Pr3Pt2 (R-3) / ML-r²SCAN / plasma frequency 2.1 eV
BaCa2Cd (P42/n) / ML-r²SCAN / plasma frequency 1.9 eV